{"compound": "phosphorus", "space_group": "Cmce", "system": "substitutional N (N_P)", "method": "ML-r2SCAN+rVV10 with HSE06 band edges", "remark": "further charges may be stable", "(1+/0) CTL below the CBM [eV]": 0.54}
{"compound": "Ni5VZn4", "space_group": "P4/mmm", "method": "ML-r2SCAN meta-GGA", "lowest principal unscreened plasma frequency [eV]": 4.47}
{"compound": "N6Sc3VZr2", "space_group": "C2/m", "method": "ML-r2SCAN meta-GGA", "energy of the lowest-lying plasmon [eV]": 10.3}
{"compound": "Pd3Pt3TaV", "space_group": "Pmn21", "method": "ML-r2SCAN meta-GGA", "imaginary part of the interband dielectric function at 1.25 eV": 38.8}